Estimates for ideal, clean interfaces

film of Li(111) on TiTe₂(0001) by estimated r2SCAN+rVV10 => work per unit area to separate the interface into two free surfaces 1.48 J/m^2
film of ZnGa₂Se₄(001) on SrHfO₃(101) by estimated r2SCAN+rVV10 => work per unit area to separate the interface into two free surfaces 1.35 J/m^2